Estimated by a model fitted to DFT

- zinc-blende ZnTe, interstitial Cd, q = +2: ML-estimated HSE06 diffusion barrier 0.55 eV